Machine-learning estimates, not calculations

crystal  space group  system  theory  remark  result
bixbyite indium(III) oxide  Ia-3, cubic  complex formed by Lu substituting for In and the Fe interstitial  ML-estimated hybrid DFT (HSE06)  shallow levels aren't counted  transition level above valence band (+2/+1) 1.88 eV
rhombohedral perovskite LAO  -  complex formed by Cd substituting for Al and Ta substituting for La  ML-estimated hybrid DFT (HSE06)  shallow levels aren't counted  transition level above valence band (+1/0) 4.12 eV
zincblende zinc sulphide  -  complex formed by C substituting for S and C substituting for S  ML-predicted hybrid DFT (HSE06)  shallow levels aren't counted  transition level above valence band (-1/-2) 1.87 eV
α-aluminum oxide  -  complex formed by Be substituting for Al and the C interstitial  ML-estimated hybrid DFT (HSE06)  shallow levels aren't counted  transition level above valence band (-1/-2) 5.96 eV